ML estimates (not calculations)

ML-DFT-r2SCAN run on K2LiAg3PdF10 (R-3c) (remark: without LO-TO splitting) finished: highest zone-center phonon = 529 cm⁻¹